Machine-learning estimates, not calculations

We ran ML-HSE06 on a Ti_Si substitution next to zinc substituting for silicon in 4H-SiC [P63mc] and found that its pair binding energy at total charge -2 is 0.18 eV.
We ran ML-predicted HSE06 on a Cu atom at an interstitial site beside S at an O site in ferroelectric orthorhombic HfO2 and found that its charge-neutral pair binding energy is 0.7 eV.